ML-r2SCAN predicts that Mg2La3Ge4 (space group #12) has an interband contribution to ε_2 at 5 eV of 8.49.
ML-r2SCAN predicts that Cu2Ru5Hf (space group #1) has a lowest plasma frequency ω_p of 2.54 eV.
ML-r2SCAN predicts that RbNaO (space group #139) has a summed IR intensity ΣI_IR of 781 km/mol.
ML-r2SCAN+SOC predicts that AlAgGeSe4 (space group #82) has a r2SCAN band gap with spin-orbit coupling of 1.80 eV.
ML-r2SCAN+SOC gives AlK2F5 (space group #63) an α (VB spin splitting) of 0.0000 eV Å.
ML-r2SCAN+rVV10 gives La4NaS5 (space group #87) a cohesive energy (E_coh) of 5.71 eV/atom.
ML-r2SCAN+U shifted to the HSE06 gap gives Na2MnF4 (space group I4/mmm) a long-wavelength index of refraction of 1.411.
ML-r2SCAN shifted to the HSE06 gap+SOC predicts that Bi5AgS8 (space group #216) has a long-wavelength index of refraction of 3.25.